Neural-network predictions for possibly hypothetical materials

Calculations on the a-SiO2/a-HfO2 interface with Ta–Ac oxide interlayer (cation ratio 75:25) with ML-DFT-r2SCAN (remark: a learned potential made the glass; this method failed a lab check; the HfO2 is largely crystalline) yield a Vth shift of -0.271 V.
Calculations on the a-SiO2/a-HfO2 interface with Nd–Sn oxide interlayer (cation ratio 75:25) with ML-DFT-r2SCAN (remark: a learned potential made the glass; this method failed a lab check; the HfO2 is largely crystalline) yield a Vth shift of -0.462 V.
Calculations on the a-SiO2/a-HfO2 interface with Ce–Gd oxide interlayer (cation ratio 50:50) with ML-DFT-r2SCAN (remark: a learned potential made the glass; this method failed a lab check; the HfO2 is largely crystalline) yield a Vth shift of -0.475 V.
With ML-DFT-r2SCAN, we obtain for amorphous SiO2/HfO2 with an oxide layer of 50% Ag and 50% Th (remark: a learned potential made the glass; this method failed a lab check; the HfO2 is largely crystalline) a Vth shift of -0.761 V.
Calculations on the a-SiO2/a-HfO2 interface with Ba–P oxide interlayer (cation ratio 50:50) with ML-DFT-r2SCAN (remark: a learned potential made the glass; this method failed a lab check; the HfO2 is largely crystalline) yield a Vth shift of -0.846 V.
Calculations on the a-SiO2/a-HfO2 interface with Ba–Tb oxide interlayer (cation ratio 75:25) with ML-DFT-r2SCAN (remark: a learned potential made the glass; this method failed a lab check; the HfO2 is largely crystalline) yield a Vth shift of -1.164 V.
Calculations on the a-SiO2/a-HfO2 interface with Ag–Ba oxide interlayer (cation ratio 50:50) with ML-DFT-r2SCAN (remark: a learned potential made the glass; this method failed a lab check; the HfO2 is largely crystalline) yield a Vth shift of -1.222 V.
With ML-DFT-r2SCAN, we obtain for amorphous SiO2/HfO2 with an oxide layer of 75% Ra and 25% Y (remark: a learned potential made the glass; this method failed a lab check; the HfO2 is largely crystalline) a Vth shift of -0.968 V.
With ML-DFT-r2SCAN, we obtain for the a-SiO2/a-HfO2 interface with Tc–Sm oxide interlayer (cation ratio 75:25) (remark: a learned potential made the glass; this method failed a lab check; the HfO2 is largely crystalline) a Vth shift of -0.287 V.
With ML-DFT-r2SCAN, we obtain for (Li,Yb)Ox-inserted amorphous SiO2/HfO2 at a cation dose of 10.9×10¹⁴ cm⁻² (50% Li, 50% Yb) (remark: a learned potential made the glass; this method failed a lab check; the HfO2 is largely crystalline) a Vth shift of -0.653 V.
With ML-DFT-r2SCAN, we obtain for the a-SiO2/a-HfO2 interface with Al–Te oxide interlayer (cation ratio 75:25) (remark: a learned potential made the glass; this method failed a lab check; the HfO2 is largely crystalline) a Vth shift of -0.069 V.
Calculations on the a-SiO2/a-HfO2 interface with Sc–Tm oxide interlayer (cation ratio 50:50) with ML-DFT-r2SCAN (remark: a learned potential made the glass; this method failed a lab check; the HfO2 is largely crystalline) yield a Vth shift of -0.184 V.